Surrogate-model predictions

With ML-r2SCAN meta-GGA, we obtain for the (11-23) surface of MgMo6O12 [R-3] an ionisation energy of 5.4 eV.
Calculations on SiO₂–Al₂O₃–CaO glass (78.5 mol% SiO₂, 7.5 mol% Al₂O₃, 14 mol% CaO) with ML-r2SCAN meta-GGA (remark: a learned potential made the glass) yield a static dielectric constant ε0 of 5.3.
Calculations on Ga₂Sb₄SiZn [I4̄] with ML-r²SCAN+rVV10 yield an elastic shear modulus of 35 GPa.
Calculations on amorphous BO₀.₆N₀.₆/4H-SiC with ML-r²SCAN with hybrid band edges (remark: a learned potential made the glass; this method failed a lab check) yield a conduction band discontinuity (B₁O₀.₆N₀.₆ relative to 4H-SiC) of 3.1 eV.
Calculations on the InP–In₀.₃₁₂₅Al₀.₆₈₇₅As₀.₇₅P₀.₂₅ heterointerface on InP(001) with ML-HSE06+SOC (remark: this method failed a lab check) yield a valence band discontinuity ΔEv (positive if higher in InP) of -0.1 eV.
With ML-r2SCAN meta-GGA, we obtain for ScRh on a 3C-SiC(001) substrate an interfacial energy of 1.3 J m-2.
Calculations on Br₂ClCs₄H [P2/m] with ML-r²SCAN+rVV10 yield a me* of 0.7 m₀.
Calculations on SiO₂-SrO glass (molar ratio 79:21) with ML-r2SCAN meta-GGA (remark: a learned potential made the glass) yield a form. energy of -3.0 eV/atom.
With an ML model of a dielectric-dependent hybrid+SOC, we obtain for Ba0.5Sr0.5TiO3/LaScO3 on SrHfO3(001) (remark: this method failed a lab check) a valence band discontinuity ΔEv (positive if higher in Ba₀.₅Sr₀.₅TiO₃) of 0.5 eV.
With ML-r2SCAN meta-GGA, we obtain for the (311̄) OSc₃Zn surface [C2/m] a DFT-r2SCAN adsorption energy of atomic fluorine of -3.3 eV.
With ML-r²SCAN+rVV10, we obtain for the (112̄3) Al₇Te₁₀ surface [R32] a surface energy of 0.5 J m-2.
With ML-r2SCAN meta-GGA, we obtain for Ca₂HgS₄Si [I4̄2m] an average linear thermal expansion coefficient at room temperature of 17 ppm/K.
With ML-r2SCAN meta-GGA, we obtain for Sc₃Si₅ on a SiGe(001) substrate an interfacial energy of 0.8 J m-2.
Calculations on the Hg₀.₅₆₂₅Zn₀.₄₃₇₅S₀.₉₃₇₅Te₀.₀₆₂₅–CdMgSe (Cd fraction 0.375) heterointerface on Zn₀.₂₅Cd₀.₇₅Se(001) with ML-HSE06+SOC (remark: this method failed a lab check) yield a valence band discontinuity ΔEv (positive if higher in Hg₀.₅₆₂₅Zn₀.₄₃₇₅S₀.₉₃₇₅Te₀.₀₆₂₅) of 0.6 eV.
Calculations on C22H34Cu2I2O4Mo4 [C2/m] with ML-HSE06 hybrid DFT yield an estimated band gap Eg of 2.3 eV.
With ML-r2SCAN meta-GGA, we obtain for Ga₂O₃-Ta₂O₅ glass (molar ratio 90:10) (remark: a learned potential made the glass) a form. energy of -2.3 eV/atom.
Calculations on Ba₅Bi₆Mg₈ [C2/m] with ML-r²SCAN+rVV10 yield an ωp of 1.5 eV.
With ML-r²SCAN+D4, we obtain for the (0001) SeTi₂ surface [P3̄m1] a surface energy of 1.2 J m-2.
Calculations on the (001) HfS₃ surface [Cmcm] (from the bulk band edges) with ML-HSE06 hybrid DFT yield an ionisation energy of 6.4 eV.
Calculations on the (001) AuIrRh₁₃ surface [P1̄] with ML-r2SCAN meta-GGA yield a work function φ of 5.0 eV.
With ML-r2SCAN meta-GGA, we obtain for SbO(SO4) [P-1] a ΔEf of -1.3 eV/atom.
With ML-r²SCAN+rVV10, we obtain for K₂O–HfO₂–SnO₂ glass (46 mol% K₂O, 38 mol% HfO₂, 16.1 mol% SnO₂) (remark: a learned potential made the glass) an energy of formation from the elements of -2.6 eV/atom.
With ML-r2SCAN meta-GGA, we obtain for the (101) DyGa₄V₂ surface [I4/mmm] a surface energy of 1.4 J m-2.
With ML-r2SCAN meta-GGA, we obtain for amorphous Y40Ta44Co16 (remark: a learned potential made the glass) an energy of formation from the elements of 0.2 eV/atom.